Estimated by a model fitted to DFT

| compound | symmetry | case | method | remark | result |
|---|---|---|---|---|---|
| litharge-type SnO | - | I substituting for O beside a Be_Sn substitution | ML-estimated HSE06 | shallow levels aren't counted | ε(+1/0) measured down from the conduction band edge 0.33 eV |
| bixbyite In2O3 | - | Cl_O-H_i pair | estimated HSE06 | - | binding energy (positive if they attract) (Fermi level at the host's own trapped hole's level) -0.31 eV |
| Hf0.5Zr0.5O2 in hafnia's polar orthorhombic form, with Hf and Zr in alternate (001) planes | - | 1NN complex of interstitial Mn with the Zr monovacancy | estimated HSE06 | shallow levels aren't counted | thermodynamic charge transition level (0/-1) from the valence band 2.21 eV |
| SiC | F-43m | S hopping via vacancies, 3C, on Si's site, paired with a vacancy of Si, charge -2 | estimated r2SCAN | - | energy barrier for diffusion (excluding formation) 4.44 eV |
| wurtzite AlN | - | first-neighbour pair formed by S occupying one N site and a single As atom replacing N | ML-HSE06 | shallow levels aren't counted | transition level for +1/0 relative to the VBM 5.19 eV |
| quartz-type GeO2 | - | single Zr atom replacing Ge and the Si_Ge substitutional defect on neighbouring sites | ML-estimated HSE06 | - | complex binding energy with E_F at the conduction band's bottom 0.06 eV |
| monoclinic HfO2 | - | P_Hf-S_O complex | ML-predicted HSE06 | shallow levels aren't counted | energy of the +7/+5 transition above the valence band top 0.58 eV |
| rutile SnO2 | P42/mnm | tellurium atom occupying an oxygen site beside a Sb_Sn substitution | ML-predicted HSE06 | - | binding energy (positive if they attract) (between neutral defects) 0.11 eV |
| θ-Al2O3 | - | nearest-neighbour pair of an extra C atom between lattice sites and one Hf atom in place of a host Al atom | surrogate HSE06 | - | binding energy of the complex formed via Hf_Al(+1) + C_i(-1) → Hf_Al–C_i(0) 1.62 eV |
| bixbyite Sc2O3 | - | substitutional Se on the O site paired with Zn on the Sc sublattice at nearest-neighbour distance | surrogate HSE06 | - | charge-neutral pair binding energy 1.92 eV |
| TiC | - | C-site W with an adjacent C vacancy, rock-salt | estimated r2SCAN | - | energy barrier for diffusion (excluding formation) 4.36 eV |
| β-Ga2O3 | - | interstitial Li next to interstitial O | surrogate HSE06 | shallow levels aren't counted | energy of the +2/+1 transition above the valence band top 0.97 eV |